{"compound": "Pt₂TeO₆", "space_group": "No. 157", "method": "ML-DFT-r2SCAN", "predicted energy gap [eV]": 1.03}
{"compound": "a-Ge₃₂P₇Se₄₆Te₁₅", "method": "ML-DFT-r2SCAN", "remark": "a learned potential made the glass", "ε(0)": 12.8}
{"compound": "Lu₆Zr₃Ta₂N₁₂", "space_group": "No. 19", "method": "ML-DFT-r2SCAN", "bulk modulus B [GPa]": 216}
{"compound": "HSi₂O₃F₃", "space_group": "No. 143", "system": "Fᵢ", "method": "ML-DFT-HSE06", "remark": "further charges may be stable", "acceptor ionization energy (0/-) [eV]": 2.56}
{"compound": "GdTaO₄(001) (P2/c)/MgF₂(110) (P4₂/mnm) heterostructure", "method": "ML-r2SCAN+rVV10 with HSE06 band edges", "remark": "4f levels left out", "valence band discontinuity ΔE_v (positive if higher in GdTaO₄) [eV]": 2.40}
{"compound": "Sc₂Rh₂SnTe(101) slab", "space_group": "No. 122", "method": "ML-DFT-r2SCAN", "ionization energy [eV]": 3.89}
{"compound": "KLiTiH₆O₆", "space_group": "No. 148", "method": "ML-DFT-HSE06", "predicted energy gap [eV]": 5.30}
{"compound": "a-Si₀.₉₂Ti₀.₀₈O₁.₆₃₄N₀.₂₄₄", "method": "ML-r2SCAN with HSE06's shift", "remark": "a learned potential made the glass; this method failed a lab check", "predicted Tauc gap energy E_T [eV]": 4.30}
{"compound": "amorphous La84Hf16 oxide", "method": "ML-r2SCAN+rVV10", "remark": "a learned potential made the glass", "Young's modulus (Y) [GPa]": 85}
{"compound": "Ca₇TaSi₂N₉(101) slab", "space_group": "No. 11", "system": "from the bulk band edges", "method": "ML-DFT-r2SCAN", "ionization energy [eV]": 3.18}
{"compound": "Mg₂Ti₃O₈", "space_group": "No. 185", "method": "ML-DFT-r2SCAN", "average LTC at room temperature excluding isotope scattering, from r2SCAN Boltzmann transport calculations [W/(m·K)]": 5.7}
{"compound": "Zr₂PtV₂", "space_group": "No. 127", "method": "ML-DFT-r2SCAN", "predicted energy gap [eV]": 0.00}
{"compound": "KNi₂CoO₆", "space_group": "No. 1", "system": "V_{K}", "method": "ML-DFT-HSE06", "remark": "further charges may be stable", "acceptor ionization energy (0/-) [eV]": 0.58}
{"compound": "amorphous Mg0.8Si0.2O1.2 on GaAs", "method": "ML-r2SCAN with hybrid band edges", "remark": "a learned potential made the glass; this method failed a lab check", "ΔE_c (barrier for electrons) [eV]": 2.08}
{"compound": "RuO₂/Ge(110) Schottky junction", "method": "ML-r2SCAN with HSE06 band edges", "remark": "this method failed a lab check", "Schottky barrier to the conduction band [eV]": 0.46}
{"compound": "Ti₁₂Ga₃Co₃B₃C₂", "space_group": "No. 13", "system": "boron vacancy diffusion, path: the easiest", "method": "ML-r2SCAN on a learned potential's paths", "migration barrier E_m [eV]": 2.99}
{"compound": "AuAs₂", "space_group": "No. 164", "method": "ML-DFT-r2SCAN", "bulk resistivity at room temperature [micro-ohm cm]": 19.8}
{"compound": "PuSc5Si2Pt3S9", "space_group": "P2/m", "method": "ML-DFT-r2SCAN", "remark": "without LO-TO splitting", "highest Γ-point phonon frequency [cm^-1]": 472}
{"compound": "Sr₉Co₄Ir₂C₃", "space_group": "No. 15", "system": "V_{Ir}⁰, at the Ir-rich extreme", "method": "ML-DFT-r2SCAN", "ΔE_f [eV]": 2.14}
{"compound": "Si₂MnO₆", "space_group": "No. 166", "method": "ML-DFT-r2SCAN", "ΔH_f [eV atom⁻¹]": -2.52}
{"compound": "Al4SnO8", "space_group": "C2/m", "method": "ML-DFT-r2SCAN", "bulk modulus B [GPa]": 175}
{"compound": "Tb₂O₂Te(102) (I4/mmm) with a TaO₂(110) (P4₂/mnm) overlayer", "method": "ML-r2SCAN+rVV10 with HSE06 band edges", "remark": "this method failed a lab check; 4f levels left out", "Schottky barrier to the conduction band [eV]": 0.59}
{"compound": "Mo₅GaGe₂", "space_group": "No. 139", "method": "ML-r2SCAN, quasi-harmonic to first order", "average linear CTE at room temperature (r2SCAN) [ppm/K]": 7.7}
{"compound": "BaSrZn10", "space_group": "Pmmm", "method": "ML-DFT-r2SCAN", "unscreened plasma frequency [eV]": 5.03}